Cd(0001)–MoB2(01−12) interface by ML-r²SCAN+rVV10 (remark: this method failed a lab check) => work of separation 2.10 J/m²